# ML estimates

[ML-r2SCAN with HSE06's shift] melt-quenched amorphous SiO2-ZrO2-B2O3 (molar ratio 73.1:25.4:1.5) (remark: a learned potential made the glass; this method failed a lab check): estimated Tauc gap = 5.94 eV
[ML-r2SCAN with HSE06's shift] melt-quenched amorphous Ge₁₂Te₃₃Se₅₅ (remark: a learned potential made the glass; this method failed a lab check): estimated Tauc gap = 1.00 eV